ML estimates for materials that may not exist (not simulated directly):

When a neutral Gd monovacancy in Ca$_{8}$Gd$_{4}$B (Fd-3m) (Gd-rich conditions) is calculated with ML-r²SCAN, the defect formation energy is 1.40 eV. We ran ML-r²SCAN on a neutral B monovacancy in Ta$_{3}$B$_{4}$ (Immm) (B-rich conditions) and found that its defect formation energy is 0.81 eV. When a neutral O monovacancy in Sr$_{2}$Mg$_{3}$In$_{3}$As$_{2}$O$_{12}$ (Cc) (O-rich conditions) is calculated with ML-r²SCAN, the defect formation energy is 2.84 eV. We ran ML-r2SCAN+U on a neutral O monovacancy in ZnGeTeO$_{6}$ (Cm) (O-rich conditions) and found that its defect formation energy is 2.28 eV. We ran ML-r²SCAN on a neutral N monovacancy in CaIn$_{2}$SnN$_{4}$ (Pmn2$_{1}$) (N-rich conditions) and found that its defect formation energy is 1.07 eV. We ran ML-r²SCAN on a neutral Li monovacancy in LiIn$_{3}$P$_{2}$Te$_{2}$ (P-4m2) (Li-rich conditions) and found that its defect formation energy is 2.38 eV. We ran ML-r2SCAN+rVV10 on a neutral Cu monovacancy in BaCuCl$_{3}$ (P2$_{1}$/c) (Cu-rich conditions) and found that its defect formation energy is 0.08 eV. We ran ML-r2SCAN+rVV10 on a neutral P monovacancy in RaZn$_{2}$P$_{2}$ (I4/mmm) (P-rich conditions) and found that its defect formation energy is 2.36 eV. When a neutral K vacancy in Sr3KCoO6 (C2/c) (K-rich) is calculated with ML-r2SCAN+U, the defect formation energy is 3.64 eV. When a neutral In monovacancy in Ce$_{2}$InSe (Cmcm) (In-rich conditions) is calculated with ML-r²SCAN, the defect formation energy is 2.18 eV. We ran ML-r²SCAN on a neutral O monovacancy in LiPTeO$_{5}$ (P-1) (O-rich conditions) and found that its defect formation energy is 3.62 eV. When a neutral Sn monovacancy in CeNiSn$_{2}$ (Cmcm) (Sn-rich conditions) is calculated with ML-r²SCAN, the defect formation energy is 1.62 eV. When a neutral S monovacancy in Tl$_{2}$Pt$_{5}$S$_{6}$ (P2$_{1}$/c) (S-rich conditions) is calculated with ML-r2SCAN+D4, the defect formation energy is 2.65 eV. We ran ML-r2SCAN+rVV10 on a neutral O monovacancy in K$_{2}$Cr$_{2}$C$_{12}$O$_{12}$·2H$_{2}$O (P2$_{1}$/c) (O-rich conditions) and found that its defect formation energy is 3.92 eV. When a neutral O monovacancy in ZnAl$_{2}$O$_{4}$ (zinc aluminate) (Fd-3m) (O-rich conditions) is calculated with ML-r²SCAN, the defect formation energy is 6.30 eV. When a neutral O vacancy in LaNaO5RbTa (P4/nmm, No. 129) (O-rich chemical potentials) is calculated with ML-r²SCAN, the defect formation energy is 6.25 eV. When a neutral Fe monovacancy in Fe$_{2}$PtGe (Fm-3m) (Fe-rich conditions) is calculated with ML-r²SCAN, the defect formation energy is -0.08 eV. When a neutral Zn vacancy in Y7MgZnAgRh2 (P21/m) (Zn-rich) is calculated with ML-PBEsol, the defect formation energy is 1.30 eV. When a neutral S monovacancy in Ba$_{6}$Hf$_{5}$S$_{16}$ (I4/mmm) (S-rich conditions) is calculated with ML-r²SCAN, the defect formation energy is 2.26 eV. When a neutral Pt vacancy in Pt3Zn (Pm-3m) (Pt-rich) is calculated with ML-r²SCAN, the defect formation energy is 1.20 eV. We ran ML-r²SCAN on a neutral O monovacancy in Mg$_{14}$Cu$_{14}$PbO$_{23}$ (P321) (O-rich conditions) and found that its defect formation energy is 4.35 eV. When a neutral N vacancy in Sc11Ta15Ti4N30 (P2/m) (N-rich) is calculated with ML-r²SCAN, the defect formation energy is 1.57 eV. We ran ML-r2SCAN+rVV10 on a neutral Hg monovacancy in HgBeSe$_{2}$ (Pmn2$_{1}$) (Hg-rich conditions) and found that its defect formation energy is 1.49 eV. We ran ML-HSE06 on a neutral O vacancy in C12H14N2O2 (P-1) (O-rich) and found that its defect formation energy is 3.00 eV.